ML-r2SCAN shifted to the HSE06 gap predicts that TlSr2MnO6 (space group P2/c) has a predicted blueshift of the absorption onset from the bandgap of 0.118 eV.
ML-r2SCAN gives Sr5Ru2Al (space group I4/mcm) a hyperbolic bandwidth of 0.000 eV.